Calculated results with some random noise added

baddeleyite-type hafnium(IV) oxide, nearest-neighbor $\mathrm{Nb_{Hf}}$–$\mathrm{S_{O}}$ pair
functional: approximate HSE06
remark: Nb_Hf–S_O(+7) may not be converged; the host may rearrange around S_O(+6); S_O(+6) may not be converged; a level of Nb_Hf–S_O may be missing
E$_b$ (energy released on pairing) for $\mathrm{Nb_{Hf}}^{•}$ + $\mathrm{S_{O}}^{••••••}$ → ($\mathrm{Nb_{Hf}}$-$\mathrm{S_{O}}$)$^{•••••••}$: -1.31 eV